Task: estimate the ML-DFT-r2SCAN result for PuPb2 (I41/amd).
Answer: Debye temperature T_D 137 K

Q: What does ML-DFT-r2SCAN give for Mg3ZrIn2CuPd3 (C2/m)?
A: The Debye temperature T_D is 283 K.

Task: estimate the ML-DFT-r2SCAN result for RbLi2Lu2IrF14 (Pm).
Answer: Debye temperature T_D 279 K

Q: What does ML-DFT-r2SCAN give for SrCaMnCo4As3 (P-4m2)?
A: The Debye temperature T_D is 359 K.

Task: estimate the ML-DFT-r2SCAN result for PbGe2O4 (P6_3/mmc).
Answer: Debye temperature T_D 242 K

Task: estimate the ML-DFT-r2SCAN result for Tm4SC2Bi (P-6m2).
Answer: Debye temperature T_D 307 K

Q: What does ML-DFT-r2SCAN give for TiHf2Mo (Fm-3m)?
A: The Debye temperature T_D is 228 K.

Q: What does ML-DFT-r2SCAN give for CaMgIr4 (Pnc2)?
A: The Debye temperature T_D is 293 K.

Task: estimate the ML-r²SCAN+rVV10 result for BaSrPdGa (R3m).
Answer: Debye temperature T_D 103 K

Task: estimate the ML-r²SCAN+rVV10 result for Cs2SbMoSe7 (Pnnm).
Answer: Debye temperature T_D 152 K

Task: estimate the ML-DFT-r2SCAN result for Cu2V3HfTe8 (Pmna).
Answer: Debye temperature T_D 227 K

Q: What does ML-DFT-r2SCAN give for MnTiPd6 (P4/mmm)?
A: The Debye temperature T_D is 348 K.

Q: What does ML-DFT-r2SCAN give for TbMnGe (Pnma)?
A: The Debye temperature T_D is 321 K.

Q: What does ML-DFT-r2SCAN give for Ca4C2Ag3 (P-3m1)?
A: The Debye temperature T_D is 262 K.

Task: estimate the ML-r²SCAN+rVV10 result for SrYAl4AgS9 (C2).
Answer: Debye temperature T_D 327 K

Task: estimate the ML-DFT-r2SCAN result for Nb3MoCo2 (Fmm2).
Answer: Debye temperature T_D 398 K